crystal & symmetry & functional & maximum magnetic moment on an individual atom [Bohr magnetons] \\
\hline
triclinic Sr5La3Ru4Nb4O24 & P1, triclinic & ML-DFT (r2SCAN) & 0.42 \\
V2GeO4 & Imma & ML-r2SCAN+U & 2.18 \\
tetragonal Ce2TeTa & P4/nmm, tetragonal & ML-r2SCAN+rVV10 & 0.96 \\
rhombohedral LaMg2Ni9 & R-3m, rhombohedral & ML-DFT (r2SCAN) & 0.51 \\